Compound	Symmetry	Theory	ωp [eV]
Zn8In6Sb3Ir4	P63/mmc	ML-r2SCAN+rVV10	3.11